Within ML-DFT-r2SCAN, ordered Ti2Sb0.5P0.5Fe [P-3m1] is found to have a Drude plasma frequency of 2.23 eV.